Predictions of a model fitted to DFT for possibly hypothetical materials:

Cs₈La₃Al₄GaSe₁₆ in C2 by ML-r2SCAN + spin-orbit coupling → r2SCAN band gap with spin-orbit coupling 2.61 eV
N₂₂H₄₂Si₂ in P1̄ by ML-r2SCAN + spin-orbit coupling → r2SCAN band gap with spin-orbit coupling 4.15 eV
BaIn4Hg2Te9 in P-42m by ML-r2SCAN + spin-orbit coupling → r2SCAN band gap with spin-orbit coupling 0.64 eV
Rb4PdGe2O7 in P-1 by ML-r2SCAN + spin-orbit coupling → r2SCAN band gap with spin-orbit coupling 2.35 eV
Ba12TeSe3S2O6 in P1 by ML-r2SCAN + spin-orbit coupling → r2SCAN band gap with spin-orbit coupling 2.10 eV
Y₃AsO₃ in C2/m by ML-r2SCAN + spin-orbit coupling → r2SCAN band gap with spin-orbit coupling 1.29 eV
Al4SiAs2Se in I-42m by ML-r2SCAN + spin-orbit coupling → r2SCAN band gap with spin-orbit coupling 1.39 eV
La₂CuAsS₅ in Cmc2₁ by ML-r2SCAN + spin-orbit coupling → r2SCAN band gap with spin-orbit coupling 0.49 eV
Bi₂ThO₅ in C2/c by ML-r2SCAN + spin-orbit coupling → r2SCAN band gap with spin-orbit coupling 2.64 eV
K₂PoF₆ in P3̄m1 by ML-r2SCAN + spin-orbit coupling → r2SCAN band gap with spin-orbit coupling 3.97 eV
RbAl3(Se2O5)3(SeO3)2 in P-62c by ML-r2SCAN + spin-orbit coupling → r2SCAN band gap with spin-orbit coupling 4.03 eV
C₂H₆OTe in P1̄ by ML-r2SCAN + spin-orbit coupling → r2SCAN band gap with spin-orbit coupling 3.39 eV
Tl₂Au₂ZrS₄ in C2/m by ML-r2SCAN + spin-orbit coupling → r2SCAN band gap with spin-orbit coupling 0.60 eV
H7SBr3N3O in P21/c by ML-r2SCAN + spin-orbit coupling → r2SCAN band gap with spin-orbit coupling 2.56 eV
MgIn2SiN4 in Pna21 by ML-r2SCAN + spin-orbit coupling → r2SCAN band gap with spin-orbit coupling 1.81 eV
Rb₃LiZr₄P₂S₁₄ in P1̄ by ML-r2SCAN + spin-orbit coupling → r2SCAN band gap with spin-orbit coupling 1.95 eV